Chevrel-phase Mo3Se4, neutral Se vacancy (V(Se)), Se-rich chemical potentials; ML-DFT (r2SCAN); net magnetic moment change Δμ 0.0 μB
Mg3ZnO4 in Cm, neutral O vacancy, O-rich; ML-DFT (r2SCAN); net magnetic moment change Δμ 0.0 μB
Ba2ScGaO5 in Imma, neutral Sc vacancy (V(Sc)), Sc-rich chemical potentials; ML-DFT (r2SCAN); net magnetic moment change Δμ 1.0 μB
Mn3P in Cmcm, neutral Mn vacancy (V(Mn)), Mn-rich chemical potentials; ML-DFT (r2SCAN); net magnetic moment change Δμ 3.5 μB